Machine-learning estimates, not calculations

Fdd2 Y3Ge5(010) on Pm-3m RuAl(111)
functional: ML-r2SCAN+rVV10
interface separation energy: 4.04 J m-2

V<sub>3</sub>B<sub>2</sub>(201) [P4/mbm] grown on CuAl(001) [C2/m]
functional: ML-r2SCAN+rVV10
interface separation energy: 3.67 J m-2

V<sub>3</sub>B<sub>2</sub>(110) [P4/mbm] grown on NbAu<sub>2</sub>(10-10) [P6/mmm]
functional: ML-r2SCAN+rVV10
interface separation energy: 5.05 J m-2

Fm-3m Cu(111) on P-4m2 InGaSb2(001) [zincblende (100)]
functional: ML-r2SCAN+rVV10
remark: this method failed a lab check: work of separation
interface separation energy: 1.55 J m-2

Y<sub>2</sub>C<sub>3</sub>(110) [I-43d] grown on Zr<sub>2</sub>Se(110) [Pnnm]
functional: ML-r2SCAN+rVV10
interface separation energy: 2.95 J m-2

V<sub>2</sub>AlC(0001) [P6<sub>3</sub>/mmc] grown on LaOCl(001) [P4/nmm]
functional: ML-r2SCAN+rVV10
remark: this method failed a lab check: work of separation
interface separation energy: 0.96 J m-2

Al(111) [Fm-3m] grown on BaBr<sub>2</sub>(001) [Pnma]
functional: ML-r2SCAN+rVV10
remark: this method failed a lab check: work of separation
interface separation energy: 0.35 J m-2

LaTe(100) [Fm-3m] grown on CdTe(100) [F-43m]
functional: ML-r2SCAN+rVV10
remark: this method failed a lab check: work of separation
interface separation energy: 1 J m-2

F-43m InAs(110) on Fm-3m RbI(110)
functional: ML-r2SCAN+rVV10
interface separation energy: 0.26 J m-2

Fm-3m LaH2(110) on F-43m ThNiSn(110)
functional: ML-r2SCAN+rVV10
remark: this method failed a lab check: work of separation
interface separation energy: 1.35 J m-2

Hf<sub>3</sub>AlN(001) [Cmcm] grown on CuScO<sub>2</sub>(10-10) [P6<sub>3</sub>/mmc]
functional: ML-r2SCAN+rVV10
remark: this method failed a lab check: work of separation
interface separation energy: 2.31 J m-2

Ni<sub>5</sub>Ge<sub>3</sub>(100) [C2] grown on V<sub>3</sub>B<sub>2</sub>(100) [P4/mbm]
functional: ML-r2SCAN+rVV10
interface separation energy: 5.22 J m-2